Surrogate-model predictions

compound	method	interfacial work of separation [J/m^2]
trigonal CaCd₂P₂(0001) on a hexagonal Si₃N₄(101̄0) substrate	surrogate r²SCAN+rVV10	1.7